Approximate values: calculated results with some random noise added.

Going by approximate HSE06, the (1+/1-) charge transition level below the CBM for F on O's site in cubic Y2O3 (Ia-3) should be about 0.1 eV.
Question: For a defect pair of boron on a lattice site and germanium on a lattice site in diamond (C), what is the (1+/0) charge transition level below the CBM in approximate HSE06? Answer: about 5.18 eV.
Evaluating the (1-/2-) charge transition level below the CBM for a defect pair of tungsten-site niobium and selenium-site phosphorus in 2H-WSe2 with approximate HSE06 gives about 0.74 eV.
For the (0/1-) charge transition level below the CBM for a defect pair of aluminum-site hafnium and aluminum-site hafnium in wurtzite AlN, the approximate HSE06 value is about 0.41 eV.
What does approximate HSE06 give for the (1+/0) charge transition level below the CBM of a defect pair of oxygen-site fluorine and oxygen-site nitrogen in InGaZnO4 (P2/m, monoclinic, chemically ordered alloy)? 1.7 eV.
Estimated (0/2-) charge transition level below the CBM for a defect pair of silicon-site arsenic and silicon-site gallium in α-quartz SiO2 (approximate HSE06): 3.04 eV.
Density functional theory with approximate HSE06 puts the (1+/1-) charge transition level below the CBM for a defect pair of zinc-site lithium and oxygen-site sulfur in B4 ZnO at 0.44 eV.
Checked the approximate HSE06 (4+/3+) charge transition level below the CBM for Si on Sc's site next to Si on Sc's site in cubic Sc2O3 (Ia-3) (remark: the host may rearrange around Si_Sc–Si_Sc(+4)) and got about 5.5 eV.
We report the approximate HSE06 (1+/0) charge transition level below the CBM for As on Ge's site next to P on Ge's site in diamond-cubic Ge (Fd-3m) as 0.60 eV.
The approximate HSE06 number for the (1+/0) charge transition level below the CBM of N on O's site next to interstitial H in alpha-quartz SiO2 (P3221) is about 6.38 eV.
For reference, the approximate HSE06 (0/1-) charge transition level below the CBM for oxygen-site nitrogen in α-quartz SiO2 is 4.0 eV.
When a defect pair of silicon-site boron and silicon-site phosphorus in zircon-type HfSiO4 is treated with approximate HSE06, the (1+/0) charge transition level below the CBM is 6.56 eV.
For the (0/1-) charge transition level below the CBM of the beryllium–vacancy pair in diamond (C), approximate HSE06 yields about 3.65 eV.
Question: For a defect pair of zirconium-site yttrium and an oxygen vacancy defect in HfZrO4 (Pc, monoclinic, chemically ordered alloy), what is the (2+/1+) charge transition level below the CBM in approximate HSE06? Answer: about 5.20 eV.
We report the approximate HSE06 (0/1-) charge transition level below the CBM for N on Ge's site next to a vacancy of Ge in diamond-cubic Ge (Fd-3m) as 0.7 eV.
